Machine-learning estimates, not calculations

Formula; Method; Ideal work of separation (W_sep) [J/m^2]
hexagonal ZnO(10-10)/orthorhombic K2PtS2(011) junction; ML-estimated r²SCAN+rVV10; 0.73
tetragonal CuAl2(110)/AlB2-type YSi2(10-10) junction; ML-estimated r²SCAN+rVV10; 1.89